{"formula": "CoPtZn2", "sg": "Fm-3m, no. 225", "xc": "ML-r2SCAN meta-GGA", "Fermi-surface rms average of v_F [×10⁵ m/s]": 7.19}
{"formula": "GaNi4V2", "sg": "P-1, no. 2", "xc": "ML-r2SCAN meta-GGA", "Fermi-surface rms average of v_F [×10⁵ m/s]": 1.80}